Machine-learning estimates, not calculations

surrogate r2SCAN predicts that F in interstitial configuration in Au (Fm-3m) (fcc) has a rate-limiting migration barrier of 0.34 eV.
ML-estimated HSE06 predicts that Se-site As with an adjacent Se vacancy with charge +1 in ZnSe (zinc-blende) has a migration barrier of 1.64 eV.